Within ML-r2SCAN, Zr5Si3O (P63/mcm) is found to have a shear modulus of 105 GPa.

Within ML-r2SCAN, C6H2N2S2 (P-1) is found to have an electronic permittivity of 3.8.

Within ML-r2SCAN, Au3Ag2(100) (C2/m) is found to have a work function of 4.8 eV.

Within ML-r2SCAN, CrLa6O12(01-12) (R-3) is found to have an ionization potential of 4.8 eV.

the InxAl1−xP (x = 0.125)/AlAs1−xPx (x = 0.125) heterojunction (substrate: GaP(001)) was studied in ML-HSE06 with spin–orbit coupling (remark: this method failed a lab check), where its hole barrier from the first layer into the second equals -0.5 eV.

a crystalline Hf gate on a-SiO2 was studied in ML-r2SCAN (remark: a learned potential made the glass), where its unrelaxed work of separation equals 3.3 J/m².

PuMnI6 (P-31m) was studied in ML-r²SCAN+U+rVV10, where its electron effective mass equals 10 m_e.

The point defect V_Ni[0] in InNiZr6 (P4mm) (Ni-rich) was studied in ML-r2SCAN, where its formation energy equals 1.4 eV.

Within an ML model of a dielectric-dependent hybrid with spin–orbit coupling, the β-(AlxGa1−x)2O3 (x = 0.625)/β-(AlxGa1−x)2O3 (x = 0.25) heterojunction (substrate: β-Al0.5In0.5GaO3(001)) (remark: this method failed a lab check) is found to have a hole barrier from the first layer into the second of -0.2 eV.

Within ML-HSE06 with spin–orbit coupling, the In0.1875Al0.125Ga0.6875As/Al0.625Ga0.375As0.75Sb0.25 heterojunction (substrate: InP(001)) (remark: this method failed a lab check) is found to have an electron barrier from the first layer into the second of 0.6 eV.

Within ML-r2SCAN, a dilute Ga solute in Cu (Fm-3m) is found to have a heat of solution from its element of -0.4 eV.

Cu4La4CaSiP (Cmmm) was studied in ML-r2SCAN, where its formation energy equals -0.6 eV/atom.